Estimates from a network trained on simulations (not first-principles results):

PtZn in contact with amorphous Al₂O₃
functional: ML-r2SCAN meta-GGA
remark: a learned potential made the glass
unrelaxed work of separation: 1.25 J m-2

crystalline Os in contact with amorphous ZrO₂
functional: ML-r2SCAN meta-GGA
remark: a learned potential made the glass
unrelaxed work of separation: 1.74 J m-2

crystalline Nb₃Ir in contact with amorphous Al₂O₃
functional: ML-r2SCAN meta-GGA
remark: a learned potential made the glass
unrelaxed work of separation: 3.01 J m-2

largely disordered Ag3Ru on amorphous HfO2 with 2 O/nm² between them
functional: ML-r2SCAN meta-GGA
remark: a learned potential made the glass
unrelaxed work of separation: 1.98 J m-2

Rh3Au on amorphous ZrO2
functional: ML-r2SCAN meta-GGA
remark: a learned potential made the glass
unrelaxed work of separation: 1.21 J m-2

crystalline Mo₃HfC₄ in contact with amorphous HfO₂, interfacial oxygen 7 nm⁻²
functional: ML-r2SCAN meta-GGA
remark: a learned potential made the glass
unrelaxed work of separation: 2.89 J m-2

crystalline Pd3Ir on amorphous HfO2
functional: ML-r2SCAN meta-GGA
remark: a learned potential made the glass
unrelaxed work of separation: 1.27 J m-2

V3Al on amorphous ZrO2
functional: ML-r2SCAN meta-GGA
remark: a learned potential made the glass
unrelaxed work of separation: 2.94 J m-2

Ti3Mo on amorphous HfSiO4
functional: ML-r2SCAN meta-GGA
remark: a learned potential made the glass
unrelaxed work of separation: 2.94 J m-2

Pd₃Ti in contact with amorphous SiO₂
functional: ML-r2SCAN meta-GGA
remark: a learned potential made the glass
unrelaxed work of separation: 0.64 J m-2

crystalline Ni₃Ag in contact with amorphous HfSiO₄
functional: ML-r2SCAN meta-GGA
remark: a learned potential made the glass
unrelaxed work of separation: 0.67 J m-2

Pt3Mo on amorphous HfO2
functional: ML-r2SCAN meta-GGA
remark: a learned potential made the glass
unrelaxed work of separation: 2.00 J m-2

crystalline YTaC2 on amorphous ZrO2 with 2 O/nm² between them
functional: ML-r2SCAN meta-GGA
remark: a learned potential made the glass
unrelaxed work of separation: 4.01 J m-2

ScCa in contact with amorphous ZrO₂
functional: ML-r2SCAN meta-GGA
remark: a learned potential made the glass
unrelaxed work of separation: 4.08 J m-2

BiMo in contact with amorphous ZrO₂
functional: ML-r2SCAN meta-GGA
remark: a learned potential made the glass
unrelaxed work of separation: 0.23 J m-2

W₃Au in contact with amorphous ZrO₂
functional: ML-r2SCAN meta-GGA
remark: a learned potential made the glass
unrelaxed work of separation: 2.00 J m-2

Zr₃Ga in contact with amorphous Al₂O₃
functional: ML-r2SCAN meta-GGA
remark: a learned potential made the glass
unrelaxed work of separation: 2.70 J m-2

Hf₃Ag in contact with amorphous Al₂O₃
functional: ML-r2SCAN meta-GGA
remark: a learned potential made the glass
unrelaxed work of separation: 2.75 J m-2

CrSi3 on amorphous HfSiO4
functional: ML-r2SCAN meta-GGA
remark: a learned potential made the glass
unrelaxed work of separation: 0.86 J m-2

Ni₃Ga in contact with amorphous SiO₂
functional: ML-r2SCAN meta-GGA
remark: a learned potential made the glass
unrelaxed work of separation: 0.44 J m-2

MoOs on amorphous ZrO2
functional: ML-r2SCAN meta-GGA
remark: a learned potential made the glass
unrelaxed work of separation: 2.97 J m-2

largely disordered CaMo in contact with amorphous ZrO₂
functional: ML-r2SCAN meta-GGA
remark: a learned potential made the glass
unrelaxed work of separation: 3.84 J m-2

CoLa in contact with amorphous ZrO₂
functional: ML-r2SCAN meta-GGA
remark: a learned potential made the glass
unrelaxed work of separation: 3.03 J m-2

Co3Ni on amorphous HfSiO4
functional: ML-r2SCAN meta-GGA
remark: a learned potential made the glass
unrelaxed work of separation: 1.14 J m-2

Hf₃Ca in contact with amorphous ZrO₂
functional: ML-r2SCAN meta-GGA
remark: a learned potential made the glass
unrelaxed work of separation: 3.55 J m-2

NiOs in contact with amorphous HfO₂, interfacial oxygen 2 nm⁻²
functional: ML-r2SCAN meta-GGA
remark: a learned potential made the glass
unrelaxed work of separation: 2.32 J m-2

W₃Nb in contact with amorphous SiO₂
functional: ML-r2SCAN meta-GGA
remark: a learned potential made the glass
unrelaxed work of separation: 2.12 J m-2

TiNi in contact with amorphous HfO₂
functional: ML-r2SCAN meta-GGA
remark: a learned potential made the glass
unrelaxed work of separation: 3.43 J m-2

W3Tc on amorphous HfSiO4
functional: ML-r2SCAN meta-GGA
remark: a learned potential made the glass
unrelaxed work of separation: 1.76 J m-2

AlCa in contact with amorphous HfO₂, interfacial oxygen 4.5 nm⁻²
functional: ML-r2SCAN meta-GGA
remark: a learned potential made the glass
unrelaxed work of separation: 2.93 J m-2

Ba₃Zr in contact with amorphous ZrO₂
functional: ML-r2SCAN meta-GGA
remark: a learned potential made the glass
unrelaxed work of separation: 3.09 J m-2

crystalline NbZr in contact with amorphous Al₂O₃, interfacial oxygen 2 nm⁻²
functional: ML-r2SCAN meta-GGA
remark: a learned potential made the glass
unrelaxed work of separation: 3.08 J m-2